RaCuScS3 in Cmcm (at 300 K) was studied in ML-r2SCAN meta-GGA, where its lattice thermal conductivity along the c axis equals 2.69 W m-1 K-1.
tetragonal AlGeMoO6 in P42nm, tetragonal (temperature: 300 K) was studied in ML-r2SCAN+U, where its lattice thermal conductivity along the c axis equals 22.5 W m-1 K-1.
Within ML-r2SCAN+rVV10, CaCuScSeS2 in Cmcm (at 300 K) is found to have a lattice thermal conductivity along the c axis of 2.51 W m-1 K-1.
Within ML-r2SCAN+rVV10, NaSm2AgSe2S2 in R-3m (at 300 K) is found to have a lattice thermal conductivity along the c axis of 0.79 W m-1 K-1.
orthorhombic Ga2Ge2MnS2 in C2221, orthorhombic (temperature: 300 K) was studied in ML-r2SCAN meta-GGA, where its lattice thermal conductivity along the c axis equals 7.0 W m-1 K-1.
tetragonal F6MgSrZn in I-42m, tetragonal (temperature: 300 K) was studied in ML-r2SCAN+U, where its lattice thermal conductivity along the c axis equals 2.32 W m-1 K-1.
Within ML-r2SCAN+U, triclinic Ba7CrFe6O18 in P-1, triclinic (temperature: 300 K) is found to have a lattice thermal conductivity along the c axis of 2.79 W m-1 K-1.
Dy2Se3 in Pnma (at 300 K) was studied in ML-r2SCAN+rVV10, where its lattice thermal conductivity along the c axis equals 2.11 W m-1 K-1.